Compound; Symmetry; Case; Functional; Result
HfCuTeO6; P-31c; at 300 kelvin; ML-r²SCAN; isotopically pure lattice thermal conductivity 4 W/(m K)
Mg6TiO8; Fm-3m; at 300 kelvin; ML-r²SCAN; isotopically pure lattice thermal conductivity 13 W/(m K)
GaIn2P3; Cc; at 300 kelvin; ML-r²SCAN; isotopically pure lattice thermal conductivity 40 W/(m K)
Sr2AlO4; P21/c; -; ML-r²SCAN; isotopically pure average lattice thermal conductivity at 300 K (r2SCAN, BTE) 2.1 W/(m K)
Lu2AlZn2GaO8; Cmm2; at 300 K; ML-r²SCAN; isotopically pure lattice thermal conductivity 9 W/(m K)
BiIrO; P2_13; temperature: 300; ML-r2SCAN+rVV10; isotopically pure average lattice thermal conductivity at 300 K (r2SCAN, BTE) 13 W/(m K)
ordered Zn0.5Mg0.5Te; P-4m2; -; ML-r²SCAN; isotopically pure average lattice thermal conductivity at 300 K (r2SCAN, BTE) 13 W/(m K)
Li4SiGe2S6; C2; -; ML-r²SCAN; isotopically pure average lattice thermal conductivity at 300 K (r2SCAN, BTE) 2.0 W/(m K)
ZnAlCrSe4; Imma; -; ML-r2SCAN+rVV10; isotopically pure average lattice thermal conductivity at 300 K (r2SCAN, BTE) 11 W/(m K)
BiO(FO4); P2_12_12_1; -; ML-r²SCAN; isotopically pure average lattice thermal conductivity at 300 K (r2SCAN, BTE) 1.1 W/(m K)
GeOsF6; R-3; at 300 kelvin; ML-r²SCAN; isotopically pure lattice thermal conductivity 4 W/(m K)
Li8ZnCu3Pt8O24; P2_1; at 300 kelvin; ML-r²SCAN; isotopically pure lattice thermal conductivity 9 W/(m K)
ordered Cs0.5Rb0.5BiO2; P6_3/m; at 300 kelvin; ML-r²SCAN; isotopically pure lattice thermal conductivity 1.1 W/(m K)
La3NBr6; Pbca; -; ML-r²SCAN; isotopically pure average lattice thermal conductivity at 300 K (r2SCAN, BTE) 0.6 W/(m K)
C10H12Nd2O14; P-1; at 300 kelvin; ML-r²SCAN; isotopically pure lattice thermal conductivity 1.6 W/(m K)
C10H15N3OS; P-1; at 300 kelvin; ML-r²SCAN; isotopically pure lattice thermal conductivity 1.5 W/(m K)